According to ML-r2SCAN+rVV10 with HSE06 band edges, Cl substituting for S in barium sulfide (BaS₃) (P4̄2₁m) (remark: further charges may be stable) has a (+/0) CTL below the CBM of 1.9 eV.
According to ML-r2SCAN with HSE06 band edges, Si substituting for S in strontium scandium sulfide (SrSc₂S₄) (Pnma) (remark: further charges may be stable) has a (+/0) CTL below the CBM of 0.8 eV.
At the ML-r2SCAN with HSE06 band edges level, Zr on La's site in La2AlN3 (C2/c) (remark: further charges may be stable) shows a (+/0) CTL below the CBM of 0.0 eV.
According to ML-r2SCAN+rVV10 with HSE06 band edges, F substituting for Te in barium palladium telluride (BaPdTe) (I4₁md) (remark: further charges may be stable) has a (+/0) CTL below the CBM of 0.4 eV.
At the ML-hybrid DFT (HSE06) level, Cl substituting for O in lanthanum zinc platinum oxide (La₂ZnPtO₆) (P2₁/c) (remark: further charges may be stable) shows a (+/0) CTL below the CBM of 1.2 eV.
At the ML-r2SCAN with HSE06 band edges level, interstitial O in RaSrSi4O10 (P21) (remark: further charges may be stable) shows a (+/0) CTL below the CBM of 5.4 eV.
According to ML-r2SCAN with HSE06 band edges, N substituting for C in Al₂CO (P4̄m2) (remark: further charges may be stable) has a (+/0) CTL below the CBM of 0.0 eV.
According to ML-hybrid DFT (HSE06), S on N's site in Al11C3N7 (F-43m) (remark: further charges may be stable) has a (+/0) CTL below the CBM of 0.0 eV.
According to ML-r2SCAN with HSE06 band edges, Al substituting for Zn in calcium zinc fluoride (CaZnF₄) (I4₁/a) (remark: further charges may be stable) has a (+/0) CTL below the CBM of 1.0 eV.
According to ML-r2SCAN with HSE06 band edges, Nb on Hf's site in HfS2 (Fd-3m) (remark: further charges may be stable) has a (+/0) CTL below the CBM of 0.4 eV.
At the ML-hybrid DFT (HSE06) level, Zn on P's site in CdP2 (Pna21) (remark: further charges may be stable) shows a (+/0) CTL below the CBM of 1.2 eV.
At the ML-hybrid DFT (HSE06) level, interstitial O in Ca3Ti2O7 (I4/mmm) (remark: further charges may be stable) shows a (+/0) CTL below the CBM of 2.7 eV.